# Properties predicted by machine learning (not calculations)

When SrIn4CoF16 [C2/m, #12] (at T = 300 K) is calculated with ML-r²SCAN, the constant-volume volumetric heat capacity ρc_v is 2.57 MJ/(m³ K).